Estimated by a model fitted to DFT

{"formula": "rhombohedral PdCoO2(01-15)/rhombohedral Sb(01-15) interface", "xc": "estimated r²SCAN+rVV10", "work of separation W_sep [J/m^2]": 1.96}
{"formula": "cubic NbO(100)/tetragonal V3B2(110) interface", "xc": "estimated r²SCAN+rVV10", "work of separation W_sep [J/m^2]": 4.89}
{"formula": "R3m NiS(11-20) on Fd-3m ZnCr2O4(100)", "xc": "estimated r²SCAN+rVV10", "remark": "this method failed a lab check: work of separation", "work of separation W_sep [J/m^2]": 1.31}
{"formula": "trigonal SiTe2(10-10)/orthorhombic Ir2Si(100) interface", "xc": "estimated r²SCAN+rVV10", "work of separation W_sep [J/m^2]": 2.72}
{"formula": "rhombohedral Y2C(0001)/rhombohedral KTbS2(0001) interface", "xc": "estimated r²SCAN+rVV10", "remark": "this method failed a lab check: work of separation", "work of separation W_sep [J/m^2]": 0.23}
{"formula": "hexagonal Zr5Al3C(10-10)/tetragonal NdOBr(001) interface", "xc": "estimated r²SCAN+rVV10", "remark": "this method failed a lab check: work of separation", "work of separation W_sep [J/m^2]": 0.45}
{"formula": "MAX-phase Ti2GaN(0001)/scheelite CaWO4(101) interface", "xc": "estimated r²SCAN+rVV10", "remark": "this method failed a lab check: work of separation", "work of separation W_sep [J/m^2]": 1.55}
{"formula": "Fm-3m ScS(100) on Pnma CsPbBr3(010)", "xc": "estimated r²SCAN+rVV10", "remark": "this method failed a lab check: work of separation", "work of separation W_sep [J/m^2]": 0.66}
{"formula": "orthorhombic ZrPtGe(001)/orthorhombic HfTe5(010) interface", "xc": "estimated r²SCAN+rVV10", "work of separation W_sep [J/m^2]": 1.2}
{"formula": "Pbca ZnAs(010) on Fm-3m NaI(110)", "xc": "estimated r²SCAN+rVV10", "work of separation W_sep [J/m^2]": 0.36}
{"formula": "CsCl-type NdCd(100)/C15 NdPt2(110) interface", "xc": "estimated r²SCAN+rVV10", "work of separation W_sep [J/m^2]": 3.25}
{"formula": "P-31c Ti3O(10-10) on Fm-3m TaN(100)", "xc": "estimated r²SCAN+rVV10", "work of separation W_sep [J/m^2]": 2.72}